Surrogate-model predictions

At the estimated HSE06 level, the B_Hf-W_Hf complex in HfO2 [Pca21] shows a binding energy of the complex formed via B_Hf(-1) + W_Hf(0) → B_Hf–W_Hf(-1) of 0.3 eV.